strontium hafnium sulfide [Ima2] by ML-r2SCAN -> effective mass (holes) 0.78 m_e
Pb₄Hf₃TeO₁₃ [R3m] by ML-r2SCAN -> effective mass (holes) 2.05 m_e
K2NaInSb2 [Cmce] by ML-r2SCAN+rVV10 -> effective mass (holes) 0.92 m_e
C6H7NO6S2 [P-3m1] by ML-r2SCAN+rVV10 -> effective mass (holes) 6.4 m_e
SrCa2Bi2 [R-3m] by ML-r2SCAN+rVV10 -> effective mass (holes) 0.59 m_e
RbCaSeBr [R3m] by ML-r2SCAN+rVV10 -> effective mass (holes) 1.60 m_e
RbZnRhF6 [Imma] by ML-r2SCAN -> effective mass (holes) 4.6 m_e
CsK₄Cl₅ [Immm] by ML-r2SCAN+rVV10 -> effective mass (holes) 3.08 m_e
Ba₂AsCl [R3̄m] by ML-r2SCAN+rVV10 -> effective mass (holes) 4.2 m_e
C₆H₁₂CaO₁₄As₂ [P1̄] by ML-r2SCAN+rVV10 -> effective mass (holes) 12.5 m_e
Rb₂Pu₂USe₆ [P1] by ML-r2SCAN+rVV10 -> effective mass (holes) 5.4 m_e
Na₂CaMgAs₂ [Pmc2₁] by ML-r2SCAN+rVV10 -> effective mass (holes) 0.64 m_e